Estimates for ideal, clean interfaces

1. HfSi$_2$(021) (Cmcm)/Mg$_3$Sb$_2$(10$\bar{1}$1) (P$\bar{3}$m1) interface: ML-predicted r2SCAN+rVV10 (remark: this method failed a lab check: work of separation) interfacial work of separation 0.8 J m⁻²
2. Fm-3m AgBr(100) on Fm-3m LiH(100): ML-predicted r2SCAN+rVV10 interfacial work of separation 0.4 J m⁻²